Rough figures, taken from calculations and perturbed at random

approximate HSE06 predicts that Sr on Hf's site next to a vacancy of O in HfO2 (Pca21) has a binding energy of the complex for Fermi energy at mid-gap (positive = bound) of 2.07 eV.
approximate HSE06 predicts that the C–Al complex (Cᵢ–Al(Si)) in diamond cubic silicon (Fd-3m) (remark: Al_Si–C_i can rearrange into a lower defect) has a binding energy of the complex for neutral defects (positive = bound) of 1.58 eV.
approximate HSE06 gives the vacancy–Al complex (V(O)–Al(Hf)) in monoclinic HZO (Pc) (compositionally ordered alloy) a binding energy of the complex for Al(Hf)⁻ + V(O)⁰ -> (Al(Hf)-V(O))⁻ (positive = bound) of 0.49 eV.
approximate HSE06 gives the F–Sn complex (Fᵢ–Sn(Si)) in alpha-quartz silica (remark: Sn_Si–F_i can rearrange into a lower defect; F_i can rearrange into a lower defect) a binding energy of the complex for neutral defects (positive = bound) of 0.89 eV.
approximate HSE06 gives F on C's site next to Sc on Si's site in 4H-SiC (P63mc) a transition level ε(+/0) measured from the VBM of 2.18 eV.
approximate HSE06 gives Cl on O's site next to a vacancy of O in monoclinic ZrO2 (P21/c) a binding energy of the complex for Fermi energy at mid-gap (positive = bound) of 0.29 eV.
approximate HSE06 gives Be on Ga's site next to Mn on Ga's site in wurtzite GaN (P63mc) a transition level ε(−/2−) measured from the VBM of 2.1 eV.
approximate HSE06 predicts that Nb on Ti's site next to Y on Ti's site in anatase TiO2 (I41/amd) has a transition level ε(+/0) measured down from the CBM of 2.6 eV.
approximate HSE06 predicts that the Si–P complex (Si(In)–P(In)) in cubic indium phosphide (F-43m) has a transition level ε(3+/2+) measured from the VBM of 0.13 eV.
approximate HSE06 predicts that the vacancy–Mg complex (V(B)–Mg(B)) in zinc blende boron nitride (remark: Mg_B–v_B(-4) may not be converged; Mg_B–v_B can rearrange into a lower defect) has a transition level ε(3−/4−) measured from the VBM of 4.53 eV.
approximate HSE06 predicts that Alᵢ diffusion in tetragonal STO (I4/mcm) (charge state +3) has a migration energy (Em) for three-dimensional transport of 0.19 eV.
approximate HSE06 predicts that the Mg–F complex (Mg(Al)–F(O)) in rhombohedral perovskite LAO has a transition level ε(2+/+) measured from the VBM of 0.44 eV.
approximate r2SCAN gives Sᵢ diffusion in θ-aluminum oxide (C2/m) (charge state -2) a migration barrier along [0 1 0] of 1.66 eV.
approximate HSE06 predicts that the Mo–Ge complex (Mo(In)–Ge(In)) in bixbyite indium(III) oxide (Ia-3) has a binding energy of the complex for Fermi level at the host's own trapped hole's level (positive = bound) of -0.9 eV.
approximate HSE06 gives N on O's site next to a vacancy of O in cubic Y2O3 (Ia-3) a binding energy of the complex for N(O)²⁺ + V(O)²⁺ -> (N(O)-V(O))⁴⁺ (positive = bound) of -0.32 eV.
approximate HSE06 predicts that the Ga–Be complex (Ga(Al)–Be(Al)) in 2H-aluminum nitride has a binding energy of the complex for Be(Al)⁻ + Ga(Al)⁰ -> (Be(Al)-Ga(Al))⁻ (positive = bound) of -0.25 eV.